Estimates, from a fitted model

Columns: ML-estimated Debye temperature [kelvins]; ML-estimated bulk modulus [gigapascals]; ML-estimated thermal conductivity [W/(m K)]
Cu0.44Ru0.56 = 424, 220, 39.6
Mg2Bi = 207, 40, 3.10
NdSe2 = 251, 74, 3.15
Bi4La3Pd3 = 187, 77, 1.46
Se3Cl5 = 140, 10, 1.08
Ir4Sb12Sr = 248, 110, 2.67
HfCoAs = 374, 180, 6.3
MnV3BPtAu = 364, 220, 6.0